Output of a DFT surrogate.

[ML-r²SCAN+rVV10] MgZnHg2Te2Se2 (No. 2), (010) surface plane: VBM depth below vacuum = 5.68 eV
[ML-DFT (r2SCAN)] V4SiO10 (No. 11), (10-2) surface plane: VBM depth below vacuum = 5.84 eV